Formula	Space group	Functional	Vibrational free energy at 200 K [meV per atom]
GdOBr	P4/nmm	ML-r²SCAN	18
AlMn3C	I4/mcm	ML-r²SCAN	45
CdGaAlSe4	I-4	ML-r²SCAN	4
Zr2Ge2Te2Se6S3	Pmn21	ML-r2SCAN+rVV10	4
SnBa2Se3F2	Pnma	ML-r²SCAN	-3
W2Mo2NiLiN	P4/nmm	ML-r²SCAN	36
LaMgPd	P-62m	ML-r²SCAN	-12
Gd3O4I	P4/mmm	ML-r²SCAN	29
K3AsO4	Pnma	ML-r²SCAN	34
MoSn3O6	C2/c	ML-r2SCAN+rVV10	40
VFeCaO5	P21/c	ML-r2SCAN+U	59
Sn2(CO3)F2	Pbcn	ML-r²SCAN	53
ZnGeSb	Pca21	ML-r²SCAN	-6
SnSeS	Ima2	ML-r2SCAN+rVV10	1
MnCoAgF6	P312	ML-r2SCAN+U	29
ordered CuSn0.5Ge0.5Te	P-1	ML-r2SCAN+rVV10	-13